# ML estimates for possibly hypothetical materials (not calculations)

* Y₃Au₃Bi₄ intermetallic in I4̄3d, Mg at the Bi position (Mg_{Bi}), in the growth that favours it most: ML-r2SCAN+rVV10 with HSE06 band edges (remark: further charges may be stable) formation energy with Fermi level in mid gap 1.63 eV
* Cu3TaTe4 in P-43m, Pr on Cu's site, in the growth that favours it most: ML-r2SCAN+rVV10 with HSE06 band edges (remark: further charges may be stable) formation energy with Fermi level in mid gap 2.96 eV